Predictions of a model fitted to DFT for real and hypothetical materials:

orthorhombic Ca3RhC4 (Pnnm) / ML-r2SCAN / absorption of a small sphere in water (400 to 700 nm) 14.6 μm²/μm³
monoclinic BaLi8NbCu3O11 (C2/m), absolute temperature 300 K / ML-r2SCAN / frequency below which heat is carried (50%) 64.7 cm-1